Estimates, from a fitted model

For each compound: ML-estimated formation enthalpy [eV/atom]; ML-estimated Debye temperature Θ_D [K]; ML-estimated bulk modulus K [gigapascals]; ML-estimated thermal conductivity [W/mK]
SrH4S2Cl2, -1.1, 240, 20.4, 1.12
LaTeBr, -2.0, 200, 44.3, 0.99
RhC (Fm-3m), 0.22, 460, 257, 29.3
GdIn2 (Fd-3m), -0.57, 200, 61, 12.6
CaSrTiS4 (Pnma), -2.0, 300, 43.0, 1.30
SrCeCd4, -0.36, 190, 43.2, 15.0
TaTi2O6, -3.2, 600, 205, 3.97
AlHfRu16W2, -0.09, 380, 283, 15.4
Pb3I4Cl2, -0.79, 110, 20.6, 0.459
Cu2MoO4 (Fddd), -1.3, 270, 62, 1.43
SrH6SeO7, -1.4, 330, 34.4, 1.09
Er2SnCl2, -1.7, 200, 38.1, 2.75
GaSiMo, -0.35, 520, 168, 14.9
Rb4H3Te3O12F, -1.6, 260, 39.4, 1.16
Li2MgZnTe3, -0.9, 210, 31.1, 1.70
EuMoO4, -2.8, 350, 89, 3.94
Tb0.9985Ce0.0015ScO3, -3.9, 520, 179, 2.57
Ti3Ni6Sn8Rh, -0.43, 330, 129, 5.1
CaCo2Ru3O10, -1.5, 490, 191, 3.65
PH4Cr(SO4)2, -1.5, 400, 33.8, 2.08
Ba2InAsOF8, -3.1, 250, 45.5, 0.74
Cr4Ni, 0.05, 520, 183, 8.0
Ba3Hg2, -0.45, 120, 19.4, 10.4
La2SeS2, -2.5, 260, 67, 1.99